TlP₃ (space group C2); ML-r2SCAN+rVV10 shifted to the HSE06 gap; direct absorption edge (α = 1 μm⁻¹): 1.30 eV